{"compound": "Sr2In2O5", "space_group": "Ima2, #46", "system": "N atom occupying an O lattice site", "method": "ML-r2SCAN with HSE06 band edges", "remark": "further charges may be stable", "transition level above valence band (0/-1) [eV]": 1.13}
{"compound": "CaO2", "space_group": "C2/c", "system": "Ca vacancy", "method": "ML-r2SCAN with HSE06 band edges", "remark": "further charges may be stable", "transition level above valence band (0/-1) [eV]": 1.12}
{"compound": "AgMg2InTe4", "space_group": "I-42m", "system": "Cr on In's site", "method": "ML-r2SCAN+rVV10 with HSE06 band edges", "remark": "further charges may be stable", "transition level above valence band (0/-1) [eV]": 1.16}
{"compound": "Tl3AgI4O12", "space_group": "Pnnn, #48", "system": "Co atom occupying an I lattice site", "method": "ML-r2SCAN with HSE06 band edges", "remark": "further charges may be stable", "transition level above valence band (0/-1) [eV]": 1.23}
{"compound": "TlIn3Te4", "space_group": "I422, #97", "system": "vacancy on the In sublattice", "method": "ML-HSE", "remark": "further charges may be stable", "transition level above valence band (0/-1) [eV]": 0.00}
{"compound": "TmAl3Te6", "space_group": "Fddd, #70", "system": "vacancy on the Tm sublattice", "method": "ML-r2SCAN+rVV10 with HSE06 band edges", "remark": "further charges may be stable; 4f levels left out", "transition level above valence band (0/-1) [eV]": 0.37}
{"compound": "Al3BC3", "space_group": "Pnma", "system": "Al vacancy", "method": "ML-r2SCAN with HSE06 band edges", "remark": "further charges may be stable", "transition level above valence band (0/-1) [eV]": 0.60}
{"compound": "ZnAl2GeAs4", "space_group": "I-42m, #121", "system": "Dy atom occupying a Ge lattice site", "method": "ML-r2SCAN with HSE06 band edges", "remark": "further charges may be stable; 4f levels left out", "transition level above valence band (0/-1) [eV]": 0.10}
{"compound": "GeO2", "space_group": "P42/mnm", "system": "Sb on Ge's site", "method": "ML-HSE", "remark": "further charges may be stable", "transition level above valence band (0/-1) [eV]": 3.84}
{"compound": "FePS", "space_group": "P21/c", "system": "N on S's site", "method": "ML-r2SCAN with HSE06 band edges", "remark": "further charges may be stable", "transition level above valence band (0/-1) [eV]": 0.82}
{"compound": "CaAl2O4", "space_group": "P21/c", "system": "N on O's site", "method": "ML-HSE", "remark": "further charges may be stable", "transition level above valence band (0/-1) [eV]": 3.12}
{"compound": "LuTaO4", "space_group": "P2/c, #13", "system": "Zr atom occupying a Lu lattice site", "method": "ML-HSE", "remark": "further charges may be stable", "transition level above valence band (0/-1) [eV]": 5.40}